1. SiSeS (P2_1/c), substitutional P impurity at the Si site: ML-HSE06 (remark: further charges may be stable) transition level ε(0/+1) measured from the VBM 2.0 eV
2. Y4Co4Ga (C2/m): ML-r²SCAN+rVV10 plasma frequency ω_p 1.9 eV
3. La4RhIr2 (C2/m): ML-r2SCAN modulus of rigidity 19 GPa
4. Cu8In4CrTe8(10-10) surface (P6_3/mmc): ML-r²SCAN+rVV10 specific surface energy 0.5 J m⁻²